Output of a DFT surrogate for possibly hypothetical materials (not simulated directly).

trigonal KBeSbCl6 (P3) | ML-HSE06 | predicted band-gap energy: 4.74 eV
TiVGaTePt4 (P3m1) | ML-HSE06 | predicted band-gap energy: 0.00 eV
KBr2F11 (I4/mcm) | ML-GW (G0W0@HSE06) | predicted band-gap energy: 8.08 eV
C6H5ON2Cl (I-4) | an ML model of an optimally tuned hybrid with spin-orbit coupling | predicted band-gap energy: 5.73 eV
orthorhombic K4V2Cu2O9 (C2221) | ML-DD-RSH-CAM with spin-orbit coupling | predicted band-gap energy: 5.65 eV
Mn3Ni3Ge3B3As2O23 (P1) | ML-HSE06 | predicted band-gap energy: 2.30 eV
cubic cesium monosilicide (P-43n) | ML-HSE06 | predicted band-gap energy: 2.11 eV
tetragonal ZnSc2F8 (I-42m) | ML-HSE06 | predicted band-gap energy: 8.21 eV
CaHf2ZrMnSe7 (Fm-3m) | ML-HSE06 | predicted band-gap energy: 0.00 eV
orthorhombic ZnInAsSe (Pca21) | ML-HSE06 | predicted band-gap energy: 1.24 eV
RbScMg4S6 (R-3m) | ML-HSE06 | predicted band-gap energy: 3.23 eV
PbSr2F8 (Cm) | ML-HSE06 | predicted band-gap energy: 4.41 eV
monoclinic ZnNiP4O12 (C2/c) | ML-HSE06 | predicted band-gap energy: 6.10 eV
orthorhombic SrCa3Mn3TiO12 (Amm2) | ML-HSE06 | predicted band-gap energy: 2.02 eV
HfSn (P-1) | ML-HSE06 | predicted band-gap energy: 0.00 eV
tetragonal Ta5Si3N (P4bm) | ML-HSE06 | predicted band-gap energy: 0.00 eV
cubic TiV4S8 (F-43m) | ML-HSE06 | predicted band-gap energy: 1.13 eV
tetragonal MgIn4Ni2GeSe16 (I-4m2) | ML-HSE06 | predicted band-gap energy: 1.10 eV
monoclinic NaLi2NpS4 (P2/m) | ML-HSE06 | predicted band-gap energy: 1.54 eV
Al4Zn6Cd3S15 (C2221) | ML-HSE06 | predicted band-gap energy: 3.44 eV
monoclinic K2Ga4O7 (P21) | ML-DD-r²SCANH with spin-orbit coupling | predicted band-gap energy: 6.50 eV
tetragonal Zn2Co3NiO6 (P-4) | ML-G0W0 with spin-orbit coupling | predicted band-gap energy: 1.78 eV
orthorhombic Cs2La4Nb2Te13 (Pmmm) | ML-HSE06 | predicted band-gap energy: 0.00 eV
rhombohedral PdSc2NiO6 (R-3) | ML-HSE06 | predicted band-gap energy: 3.11 eV